Estimated by a model fitted to DFT

TiSi₂ (010) [Fddd]/IrGe (101) interface | ML-estimated r2SCAN+rVV10 | interfacial work of separation: 3.2 J/m²
SiC₂N₄ (100)/Ag₂SiS₃ (001) interface | ML-estimated r2SCAN+rVV10 | interfacial work of separation: 0.4 J/m²
P4/nmm ZrS(001) on Fm-3m Na2Te(111) | ML-estimated r2SCAN+rVV10 (remark: this method failed a lab check: work of separation) | interfacial work of separation: 0.3 J/m²
I41md NbP(101) on Pm-3m ThRh3(110) | ML-estimated r2SCAN+rVV10 | interfacial work of separation: 4.5 J/m²
W (110) on Si-terminated RuSi (111) | ML-estimated r2SCAN+rVV10 (remark: this method has passed no lab check, and failed one on pairs that react) | interfacial work of separation: 4.4 J/m²
SrBi₂Ta₂O₉ (100)/InGaP₂ (001) [zincblende (100)] interface | ML-estimated r2SCAN+rVV10 | interfacial work of separation: 1.4 J/m²
TiO₂ (101) [I4₁/amd]/Au₂O₃ (010) interface | ML-estimated r2SCAN+rVV10 | interfacial work of separation: 2.2 J/m²
HfSi₂ (021)/Co₂MnSi (110) interface | ML-estimated r2SCAN+rVV10 | interfacial work of separation: 3.4 J/m²
V (100)/tetragonal YSi₂ (001) interface | ML-estimated r2SCAN+rVV10 | interfacial work of separation: 4 J/m²
I-4 ZnIn2Te4(001) on I-42d AgGaSe2(101) | ML-estimated r2SCAN+rVV10 | interfacial work of separation: 0.6 J/m²
Cu (111)/YbHg (110) interface | ML-estimated r2SCAN+rVV10 | interfacial work of separation: 2.5 J/m²
Cu (100)/TiTe₂ (0001) interface | ML-estimated r2SCAN+rVV10 | interfacial work of separation: 1.3 J/m²
Ti₆O (0001)/NdZn (110) interface | ML-estimated r2SCAN+rVV10 | interfacial work of separation: 2.9 J/m²
Sn (100)/CrB₄ (100) interface | ML-estimated r2SCAN+rVV10 | interfacial work of separation: 3 J/m²
SrTl (100)/Cu₃TaSe₄ (100) interface | ML-estimated r2SCAN+rVV10 (remark: this method failed a lab check: work of separation) | interfacial work of separation: 1.6 J/m²
Y (0001) on BaF₂ (110) | ML-estimated r2SCAN+rVV10 (remark: this method failed a lab check: a work of adhesion's change between two substrates) | interfacial work of separation: 0.8 J/m²
Ir₄Si₅ (100)/cubic GeTe (111) interface | ML-estimated r2SCAN+rVV10 (remark: this method failed a lab check: work of separation) | interfacial work of separation: 1.2 J/m²
HfMo₂ (111)/CoSi (111) interface | ML-estimated r2SCAN+rVV10 | interfacial work of separation: 4.9 J/m²
Ni₃S₂ (011̄2)/SrF₂ (110) interface | ML-estimated r2SCAN+rVV10 (remark: this method failed a lab check: work of separation) | interfacial work of separation: 0.7 J/m²
Ti (101̄0)/TbPO₄ (110) interface | ML-estimated r2SCAN+rVV10 (remark: this method failed a lab check: work of separation) | interfacial work of separation: 2.2 J/m²
I4/mcm Zr2Ni(101) on Pnma FeB(110) | ML-estimated r2SCAN+rVV10 | interfacial work of separation: 4.3 J/m²
Si (100)/CdP₂ (100) interface | ML-estimated r2SCAN+rVV10 | interfacial work of separation: 1.7 J/m²
Ti₂O (011̄1)/Cd (101̄0) interface | ML-estimated r2SCAN+rVV10 | interfacial work of separation: 2.2 J/m²
Im-3m Na(100) on Cmcm ZrSi2(010) | ML-estimated r2SCAN+rVV10 | interfacial work of separation: 1.3 J/m²
tetragonal YSi₂ (103)/Sr₃Ti₂O₇ (001) interface | ML-estimated r2SCAN+rVV10 (remark: this method failed a lab check: work of separation) | interfacial work of separation: 0.9 J/m²
P42/mnm TiO2(110) on P63/mmc InGaO3(0001) | ML-estimated r2SCAN+rVV10 | interfacial work of separation: 0.6 J/m²
Sn (110)/NaAlF₄ (010) interface | ML-estimated r2SCAN+rVV10 (remark: this method failed a lab check: work of separation) | interfacial work of separation: 0.2 J/m²
RuAl (100)/Hf₂Ge (211) interface | ML-estimated r2SCAN+rVV10 | interfacial work of separation: 5.4 J/m²
CrB (021)/ZrH₂ (101) interface | ML-estimated r2SCAN+rVV10 | interfacial work of separation: 4.1 J/m²
PrB₆ (111)/Co₂MnSn (100) interface | ML-estimated r2SCAN+rVV10 | interfacial work of separation: 3.2 J/m²
FeSe₂ (101)/CaS (100) interface | ML-estimated r2SCAN+rVV10 | interfacial work of separation: 0.6 J/m²
Ir₂Si (010)/RbIO₃ (112̄0) interface | ML-estimated r2SCAN+rVV10 (remark: this method failed a lab check: work of separation) | interfacial work of separation: 1.1 J/m²